Estimated by a model fitted to DFT

We ran surrogate r2SCAN+rVV10 on Ce(001) on a Ni2Si(100) (Co2Si structure) substrate (remark: this method has passed no lab check, and failed one on pairs that react) and found that its work of separation is 3.44 J/m².
We ran surrogate r2SCAN+rVV10 on Sb(0001) on a La-terminated La2SiO5(010) (X1 oxyorthosilicate structure) substrate (remark: this method failed a lab check: a work of adhesion's change between two substrates) and found that its work of separation is 0.41 J/m².
When an Y2C3(110) [I-43d]/NaYS2(0001) [R-3m] junction is calculated with surrogate r2SCAN+rVV10 (remark: this method failed a lab check: work of separation), the work of separation is 0.93 J/m².
We ran surrogate r2SCAN+rVV10 on a Zr2Ni(101) [I4/mcm]/NiSi3P4(100) [I-42m] junction (remark: this method failed a lab check: work of separation) and found that its work of separation is 3.83 J/m².
When an AlTi4N3(0001) [P63/mmc]/W2C(010) [Pbcn] junction is calculated with surrogate r2SCAN+rVV10, the work of separation is 5.39 J/m².
We ran surrogate r2SCAN+rVV10 on an YbIn(110) [Pm-3m]/AlInAs2(100) [P-4m2] [zincblende (110)] junction (remark: this method failed a lab check: work of separation) and found that its work of separation is 1.4 J/m².
We ran surrogate r2SCAN+rVV10 on a SiTe2(0001) [P-3m1]/CuBSe2(110) [I-42d] junction (remark: this method failed a lab check: work of separation) and found that its work of separation is 0.24 J/m².
We ran surrogate r2SCAN+rVV10 on a Pt2Si(112) [I4/mmm]/BeTe(100) [F-43m] junction (remark: this method failed a lab check: work of separation) and found that its work of separation is 1.59 J/m².
When a LuIr2(100) [Fd-3m]/LiRhO2(0001) [R-3m] junction is calculated with surrogate r2SCAN+rVV10 (remark: this method failed a lab check: work of separation), the work of separation is 2.18 J/m².
When a Dy(0001) [P63/mmc]/TiO2(110) [P42/mnm] junction is calculated with surrogate r2SCAN+rVV10 (remark: this method failed a lab check: work of separation), the work of separation is 3.12 J/m².
When a MgBe2N2(0001) [P-3m1]/ZnSe2(100) [Pa-3] junction is calculated with surrogate r2SCAN+rVV10, the work of separation is 0.34 J/m².
We ran surrogate r2SCAN+rVV10 on a NiGe(101) [Pnma]/MnPd(110) [P4/mmm] junction and found that its work of separation is 2.93 J/m².
When Sr(111) on an YB-terminated YB2(11−21) (aluminium diboride structure) substrate is calculated with surrogate r2SCAN+rVV10 (remark: this method has passed no lab check, and failed one on pairs that react), the work of separation is 1.64 J/m².
When I4/mmm MoSi2(001) on Pnma GdScO3(001) is calculated with surrogate r2SCAN+rVV10 (remark: this method failed a lab check: work of separation), the work of separation is 2.22 J/m².
We ran surrogate r2SCAN+rVV10 on a Ta2C(0001) [P-3m1]/TaSi2(10-10) [P6422] junction and found that its work of separation is 4.41 J/m².
When an Au(111) [Fm-3m]/CaSnO3(001) [Pnma] junction is calculated with surrogate r2SCAN+rVV10 (remark: this method failed a lab check: work of separation), the work of separation is 1 J/m².
When a TiN(100) [Fm-3m]/SrF2(111) [Fm-3m] junction is calculated with surrogate r2SCAN+rVV10 (remark: this method failed a lab check: work of separation), the work of separation is 0.53 J/m².
We ran surrogate r2SCAN+rVV10 on a CaMg2Sb2(10-11) [P-3m1]/MgH2(110) [P42/mnm] junction and found that its work of separation is 0.52 J/m².
We ran surrogate r2SCAN+rVV10 on a NbGe2(0001) [P6222]/Ba3As2O8(0001) [R-3m] junction (remark: this method failed a lab check: work of separation) and found that its work of separation is 0.58 J/m².
When a PtCoO2(0001) [R-3m]/Ba2ZnSb2(010) [Ibam] junction is calculated with surrogate r2SCAN+rVV10 (remark: this method failed a lab check: work of separation), the work of separation is 2.72 J/m².
We ran surrogate r2SCAN+rVV10 on Al3Sc(111) on a BaO-terminated BaZrO3(001) (cubic perovskite structure) substrate (remark: this method failed a lab check: a work of adhesion's change between two substrates) and found that its work of separation is 0.84 J/m².
When a ThOSe(001) [P4/nmm]/NaHoS2(10-14) [R-3m] junction is calculated with surrogate r2SCAN+rVV10, the work of separation is 0.62 J/m².
We ran surrogate r2SCAN+rVV10 on a HfB12(111) [Fm-3m]/Ta5N6(0001) [P63/mcm] junction and found that its work of separation is 4.24 J/m².
We ran surrogate r2SCAN+rVV10 on a GaSb(111)A [F-43m]/CuI(0001)B [P63mc] junction and found that its work of separation is 0.85 J/m².
We ran surrogate r2SCAN+rVV10 on a MgB2(10-11) [P6/mmm]/PrCd(100) [Pm-3m] junction and found that its work of separation is 2.34 J/m².
When a Co(100) [Fm-3m]/Ba2PdF6(100) [Cmce] junction is calculated with surrogate r2SCAN+rVV10 (remark: this method failed a lab check: work of separation), the work of separation is 0.73 J/m².
We ran surrogate r2SCAN+rVV10 on an YSi2(10-10) [P6/mmm]/ThNi2(0001) [P6/mmm] junction and found that its work of separation is 4.23 J/m².
We ran surrogate r2SCAN+rVV10 on Au(001) on a SiO2(111) (α-cristobalite structure) substrate (remark: this method failed a lab check: a work of adhesion's change between two substrates) and found that its work of separation is 0.68 J/m².
We ran surrogate r2SCAN+rVV10 on a W2C(010) [Pbcn]/NdCd(110) [Pm-3m] junction and found that its work of separation is 3.52 J/m².
We ran surrogate r2SCAN+rVV10 on a LiCl(100) [Fm-3m]/HfO2(111) [Fm-3m] junction and found that its work of separation is 0.36 J/m².
When a TiSi2(010) [Cmcm]/NaInSe2(10-14) [R-3m] junction is calculated with surrogate r2SCAN+rVV10 (remark: this method failed a lab check: work of separation), the work of separation is 1.39 J/m².
We ran surrogate r2SCAN+rVV10 on a HfTe2(0001) [P-3m1]/Al4C3(0001) [R-3m] junction (remark: this method failed a lab check: work of separation) and found that its work of separation is 0.42 J/m².